Machine-learning estimates, not calculations

a film of barium orthostannate (001) on lanthanum indate (001) was studied in surrogate r2SCAN+rVV10, where its work of interfacial separation equals 0.8 J m⁻².

Within surrogate r2SCAN+rVV10, I-42d CuAlS2(101) on Fd-3m C(111) is found to have a work of interfacial separation of 2.2 J m⁻².